Surrogate-model predictions for materials that may not exist

Task: estimate the ML-HSE06+SOC result for an In0.6875Al0.3125As0.8125P0.1875/AlAs heterostructure, (001) orientation, at the in-plane lattice constant of GaP (remark: this method failed a lab check).
Answer: ΔEv (first layer relative to the second layer) 0.56 eV

Q: What does ML-r2SCAN+rVV10 give for BaIn2As2 (P21/c) (remark: without LO-TO splitting)?
A: The highest Γ-point phonon frequency is 215 cm⁻¹.

Q: What does ML-DFT (r2SCAN) give for glassy 72.7SiO2·20.3ZrO2·7Na2O (remark: a learned potential made the glass)?
A: The total dielectric constant (electronic + ionic) is 6.39.

Task: estimate the ML-r2SCAN+rVV10 result for a monoclinic BiVO4(010)/rhombohedral NaHoS2(0001) stack (remark: this method failed a lab check).
Answer: W_sep 0.44 J m⁻²

Q: What does ML-r2SCAN+rVV10 give for glassy 55.7SiO2·14.6P2O5·12B2O3·17.7TiO2 (remark: a learned potential made the glass)?
A: The density ρ is 2.40 g/cc.

Q: What does ML-DFT (r2SCAN) give for NiAl on InAlAs2(001)?
A: The specific interface energy γi is 1.30 J m⁻².

Task: estimate the ML-DFT (r2SCAN) result for Pd5InSb (P4/mmm).
Answer: estimated band-gap energy 0.00 eV

Q: What does ML-DFT (r2SCAN) give for TiC on c-BN(001)?
A: The specific interface energy γi is 2.51 J m⁻².

Task: estimate the ML-DFT (r2SCAN) result for melt-quenched amorphous W63Ba26Ti11 (remark: a learned potential made the glass; the modulus is about 15% above a fully relaxed glass's).
Answer: elastic modulus 47.7 GPa

Task: estimate the ML-r2SCAN+U result for Pb2La2Cu3FeO10 (Pbam).
Answer: B0 124 GPa

Q: What does ML-r2SCAN+rVV10 give for the (0001) face of LiGa2P4 (R-3m)?
A: The γ_surf is 0.26 J m⁻².

Task: estimate the ML-r2SCAN+rVV10 result for amorphous Ge53Al47 oxide (remark: a learned potential made the glass).
Answer: density ρ 3.81 g/cc